Estimates, from a fitted model

Table. ML-estimated heat of formation [eV/atom].
ThSi2O6 -3.5
ThSiS4 (I41/amd) -1.6
PuBr4 -1.7
orthorhombic perovskite SrPuO3 -3.5
PoS2 -0.05
Y2.98Th0.02Cd5O12 (Ia-3d) -2.2
ThCo3 -0.20
Pu3Ge2S8 -1.5
UCaO4 -3.4
U2GeH4O10 -2.2
K6Na2UO7 -2.1
Pa3Cr2F21 -3.5
ThB8Fe3.6Mn0.4 -0.44
UTlO3 -2.8
ThTa -0.02
FePaO4 -2.9
U1.8Ti1.2O6 -3.6
Pu3Ni6Pt21Rh -0.36
Po2Cu -0.01
U0.92Er0.08Ge3 -0.42
PaAgCl6 -1.7
Ga4U -0.35
Th5Ge3 -0.77